Rough figures, taken from calculations and perturbed at random

β-Ga2O3 in C2/m, N on the O sublattice paired with the N-on-O substitution at nearest-neighbour distance by approximate HSE06 => binding energy of the pair in charge state 0 1.72 eV
monoclinic HfO2, first-neighbour pair formed by the Nb_Hf substitutional defect and the N-on-O substitution by approximate HSE06 => charge-conserving binding energy for N_O(+2) + Nb_Hf(+1) → N_O–Nb_Hf(+3) -0.39 eV